Calculated results with some random noise added

Within approximate HSE06, lithium in place of one gallium atom beside carbon at a gallium site in wurtzite GaN is found to have a +1/0 ionization level above the VBM of 0.42 eV.
Within approximate HSE06, the 1NN complex of the W_In substitutional defect with a vacancy on the Zn sublattice in InGaZnO4 [P2/m] (an ordered alloy) (remark: W_In(+3) may not be converged) is found to have a binding energy (positive if they attract) (W_In(+3) + v_Zn(-2) → W_In–v_Zn(+1)) of 2.32 eV.
One Zn atom in place of a host Ga atom and the Ga-on-As substitution side by side in zinc-blende GaAs was studied in approximate HSE06, where its binding energy (attraction positive) for Ga_As(0) + Zn_Ga(-1) → Ga_As–Zn_Ga(-1) equals 1.21 eV.
Within approximate HSE06, the P_C-V_Si pair in 4H-SiC [P63mc] (remark: P_C–v_Si(0) can rearrange into a lower defect; P_C–v_Si can rearrange into a lower defect; v_Si can rearrange into a lower defect) is found to have a binding energy associated with P_C(+1) + v_Si(-1) → P_C–v_Si(0) of 2.66 eV.
The Al-on-Si substitution next to the F_O substitutional defect in ZrSiO4 [I41/amd] was studied in approximate HSE06, where its +1/0 transition level relative to the CBM (downward) equals 6.35 eV.
Within approximate r2SCAN, the +1 state of mobile interstitial Br in Ga2O3 (β-phase) is found to have a hopping barrier for long-range diffusion (along [0 1 0]) of 0.29 eV.
Within approximate HSE06, the Ge_Al-Y_Al pair in wurtzite AlN [P63mc] is found to have a reaction energy gain for Ge_Al(+1) + Y_Al(0) → Ge_Al–Y_Al(+1) of -0.04 eV.
A nearest-neighbor pair of Nb replacing a Zr atom and C substituting for O in monoclinic ZrO2 was studied in approximate HSE06 (remark: C_O–Nb_Zr(+7) may not be converged; C_O(+6) may not be converged), where its energy gain upon C_O(+6) + Nb_Zr(+1) → C_O–Nb_Zr(+7) equals -0.17 eV.
F substituting for O as a nearest neighbour of Cl at a site normally held by O in corundum (Al2O3) was studied in approximate HSE06, where its charge-neutral pair binding energy equals 2.17 eV.
Within approximate r2SCAN, the +4 state of Sn in interstitial configuration in GeO2 [P3121] (α-quartz) (remark: r2SCAN's barrier changed by -0.35 eV from the smaller supercell to the larger, so it may not be converged in the cell's size) is found to have a kinetic barrier to long-range diffusion (along [0 0 1]) of 0.71 eV.
Within approximate HSE06, an interstitial F atom directly beside the F interstitial in fluorite CaF2 is found to have a +1/0 ionization level above the VBM of 0.99 eV.
Silicon replacing a scandium atom in bixbyite Sc2O3 was studied in approximate HSE06, where its transition level above valence band (+1/-1) equals 5.34 eV.
A V_B vacancy paired with a H atom at an interstitial site in cubic BN was studied in approximate HSE06, where its energy of the 0/-1 transition below the conduction band bottom equals 3.95 eV.
A N atom occupying an O site next to Sn on the In site in bixbyite In2O3 [Ia-3] was studied in approximate HSE06 (remark: N_O–Sn_In(+5) has rearranged away from the named sites; the host may rearrange around N_O–Sn_In(+5); N_O–Sn_In(+5) may not be converged), where its binding energy of the complex formed via N_O(+4) + Sn_In(+1) → N_O–Sn_In(+5) equals -1.98 eV.
Within approximate HSE06, a complex of a Na_Cu substitution and a hydrogen interstitial in cuprite Cu2O is found to have a binding energy with pair and constituents neutral of -0.21 eV.
Aluminum on the hafnium site paired with tantalum on the hafnium site in HfO2 [Pca21] was studied in approximate HSE06 (remark: some electrons of Al_Hf–Ta_Hf(-4) may be the host's own; Al_Hf–Ta_Hf(-4) may not be converged; some electrons of Ta_Hf(-3) may be the host's own), where its binding energy (attraction positive) for Al_Hf(-1) + Ta_Hf(-3) → Al_Hf–Ta_Hf(-4) equals 0.22 eV.
Within approximate r2SCAN, the Hf interstitial carrying total charge +2 in BeO [P63mc] (wurtzite) is found to have a diffusion barrier (within the (0 0 1) plane) of 2.1 eV.
Br interstitial in the -1 charge state in diamond was studied in approximate HSE06 (remark: r2SCAN's barrier changed by +0.36 eV from the smaller supercell to the larger, so it may not be converged in the cell's size), where its hopping barrier for long-range diffusion (in all three dimensions) equals 5.75 eV.
Within approximate HSE06, Cu_Cd–V_Cd pair, q = -3 in CdTe (zinc-blende) (remark: The guest and the vacancy have formal charges of one sign, so they may repel, and be kept together only by the definition) is found to have a hopping barrier for long-range diffusion (in all three dimensions) of 1.54 eV.
A nearest-neighbor pair of a vacancy on the silicon site and zinc at a silicon site in diamond cubic Si [Fd-3m] was studied in approximate HSE06, where its binding energy with the Fermi level at mid-gap equals 1.97 eV.
The first-neighbour pair formed by the O_N substitutional defect and the O interstitial in β-Si3N4 was studied in approximate HSE06 (remark: the host may rearrange around O_N(-3); some electrons of O_N(-3) may be the host's own; the host may rearrange around O_i(-2)), where its binding energy (positive if they attract) (Fermi level at the conduction band's bottom) equals -0.96 eV.
Pt hopping via vacancies in Au [Fm-3m] (fcc, on Au's site, paired with a vacancy of Au) was studied in approximate r2SCAN, where its migration barrier (in all three dimensions) equals 0.67 eV.
F on O's site next to F on O's site in rutile SnO2 [P42/mnm] was studied in approximate HSE06, where its binding energy for F_O(+1) + F_O(+1) → F_O–F_O(+2) equals -0.22 eV.
Within approximate HSE06, the C_O-S_O pair in alpha-quartz SiO2 [P3221] is found to have a binding energy (positive if they attract) (C_O(0) + S_O(0) → C_O–S_O(0)) of 0.81 eV.
Within approximate HSE06, the Al_Si-H_i complex in HfSiO4 [I41/amd] is found to have a transition level above valence band (+1/0) of 0.63 eV.
Within approximate HSE06, the Cu_Zn-Sn_Zn pair in B4 ZnO is found to have an energy lowering upon pairing, Cu_Zn(0) + Sn_Zn(+2) → Cu_Zn–Sn_Zn(+2) of 0.41 eV.
Interstitial Hf with charge +1 in SiGe, ordered as zinc blende (the real alloy is random) (unpaired electrons: 3) was studied in approximate HSE06 (remark: If the spin changes on the way, to 1 unpaired electrons, the barrier in r2SCAN could be as low as 1.88 eV; If the spin changes on the way, to 1 unpaired electrons, the barrier in HSE06 could be as low as 1.95 eV), where its hopping barrier for long-range diffusion (in all three dimensions) equals 2.12 eV.
Within approximate HSE06, substitutional N on the O sublattice next to a vacancy on the O site in rhombohedral LaAlO3 (remark: N_O–v_O(+6) may not be converged; N_O–v_O(+5) may not be converged) is found to have a +6/+5 level, VBM-referenced of 0.13 eV.
Within approximate HSE06, P on Si's site next to P on Si's site in orthorhombic Si2N2O (remark: some electrons of P_Si–P_Si(-4) may be the host's own; P_Si–P_Si(-4) may not be converged; some electrons of P_Si(-3) may be the host's own) is found to have an energy lowering upon pairing, P_Si(-3) + P_Si(-1) → P_Si–P_Si(-4) of -0.72 eV.